Surrogate-model predictions

At the ML-predicted r²SCAN+rVV10 level, I4/mcm Zr2Si(101) on Fm-3m YSe(100) shows a work of separation of 1.84 J/m².
According to ML-predicted r²SCAN+rVV10, F-43m BN(100) on F-43m GaSb(110) has a work of separation of 0.89 J/m².
According to ML-predicted r²SCAN+rVV10, the Pd(111)/cubic HfO2(111) interface (remark: this method failed a lab check: work of separation) has a work of separation of 1.23 J/m².
According to ML-predicted r²SCAN+rVV10, the Co2B(101)/ZnSe(111)A interface (remark: this method failed a lab check: work of separation) has a work of separation of 1.36 J/m².
According to ML-predicted r²SCAN+rVV10, the Ta2Si(112)/SrAg5(0001) interface has a work of separation of 2.61 J/m².
According to ML-predicted r²SCAN+rVV10, Fm-3m PbS(111) on I41/amd ThSiO4(100) has a work of separation of 0.36 J/m².
At the ML-predicted r²SCAN+rVV10 level, R-3m PdCoO2(01-12) on Immm Ti3B4(001) shows a work of separation of 3.47 J/m².
According to ML-predicted r²SCAN+rVV10, the Ti(0001)/CaPtF6(11-20) interface (remark: this method failed a lab check: work of separation) has a work of separation of 6.76 J/m².
At the ML-predicted r²SCAN+rVV10 level, the Fe2B(101)/TaB2(0001) interface shows a work of separation of 4.91 J/m².
According to ML-predicted r²SCAN+rVV10, the α-W(110)/monoclinic Ga2O3(100) interface (remark: this method failed a lab check: work of separation) has a work of separation of 1.16 J/m².
At the ML-predicted r²SCAN+rVV10 level, the ZrTe2(0001)/Cu2CdSiS4(110) interface (remark: this method failed a lab check: work of separation) shows a work of separation of 0.24 J/m².
According to ML-predicted r²SCAN+rVV10, the BaMgF4(010)/CdTe(110) interface has a work of separation of 0.21 J/m².
At the ML-predicted r²SCAN+rVV10 level, the Sn(110)/CuGaTe2(110) interface (remark: this method failed a lab check: work of separation) shows a work of separation of 0.73 J/m².
At the ML-predicted r²SCAN+rVV10 level, I4/mcm Hf2Si(211) on I4/mcm Co2B(110) shows a work of separation of 4.74 J/m².
At the ML-predicted r²SCAN+rVV10 level, the MoSe2(0001)/AlGaAs2(001) [zincblende (100)] interface shows a work of separation of 0.31 J/m².
According to ML-predicted r²SCAN+rVV10, the ZrS3(001)/hexagonal GaN(11-20) interface has a work of separation of 0.35 J/m².
According to ML-predicted r²SCAN+rVV10, the Al(100)/ZrTe3(001) interface has a work of separation of 0.59 J/m².
At the ML-predicted r²SCAN+rVV10 level, Pm-3n V3Sb(110) on F-43m ZnSe(110) (remark: this method failed a lab check: work of separation) shows a work of separation of 2.72 J/m².
At the ML-predicted r²SCAN+rVV10 level, the ZrTe(10-10)/SrS(100) interface (remark: this method failed a lab check: work of separation) shows a work of separation of 0.34 J/m².
At the ML-predicted r²SCAN+rVV10 level, the SrRuO3(010)/TiGa3(001) interface shows a work of separation of 3.87 J/m².
At the ML-predicted r²SCAN+rVV10 level, the TaGe2(10-11)/Ca3BN3(110) interface (remark: this method failed a lab check: work of separation) shows a work of separation of 1.68 J/m².
According to ML-predicted r²SCAN+rVV10, the RuAl(100)/TaNi2(001) interface has a work of separation of 5.07 J/m².
At the ML-predicted r²SCAN+rVV10 level, Cmcm YGe(111) on Fm-3m NdTe(100) shows a work of separation of 1.16 J/m².
At the ML-predicted r²SCAN+rVV10 level, the cubic PbTiO3(100)/MgAl2O4(100) interface shows a work of separation of 2.24 J/m².